## Pd(TeO₄)₂ in #12
ML-r²SCAN+rVV10 results
mean electron mass: 1.12 m_e

## FeHfP3O11 in R-3c
ML-r²SCAN+U results
remark: without LO-TO splitting
top optical phonon: 1255 cm-1